Estimated by a model fitted to DFT

1. monoclinic HfO₂, nearest-neighbor W_Hf–Liᵢ pair: ML-hybrid DFT (HSE06) (remark: shallow levels aren't counted) charge-state transition level (+2/+3) under the CBM 3.06 eV
2. hexagonal La₂O₃ in P-3m1, nearest-neighbor Ge_La–Cuᵢ pair: ML-estimated hybrid DFT (HSE06) (remark: shallow levels aren't counted) charge-state transition level (+3/+4) under the CBM 4.81 eV
3. wurtzite GaN in P6₃mc, nearest-neighbor As_N–Nb_Ga pair: ML-hybrid DFT (HSE06) (remark: shallow levels aren't counted) charge-state transition level (0/+1) under the CBM 0.61 eV
4. cubic GaAs, nearest-neighbor Cu_Ga–Nᵢ pair: estimated hybrid DFT (HSE06) (remark: shallow levels aren't counted) charge-state transition level (−1/0) under the CBM 1.12 eV
5. MgO in Fm-3m, B on Mg's site next to interstitial Cl: ML-predicted hybrid DFT (HSE06) (remark: shallow levels aren't counted) charge-state transition level (−2/0) under the CBM 0.22 eV
6. beta-Ga2O3 in C2/m, Ca on Ga's site next to Mn on Ga's site: ML-estimated hybrid DFT (HSE06) (remark: shallow levels aren't counted) charge-state transition level (−1/0) under the CBM 2.04 eV
7. C in Fd-3m, P on C's site next to interstitial vanadium (V, which isn't a vacancy): ML-predicted hybrid DFT (HSE06) (remark: shallow levels aren't counted) charge-state transition level (+2/+3) under the CBM 4.31 eV
8. beta-Si₃N₄, nearest-neighbor Ca_Si–P_Si pair: ML-hybrid DFT (HSE06) (remark: shallow levels aren't counted) charge-state transition level (0/+1) under the CBM 5.01 eV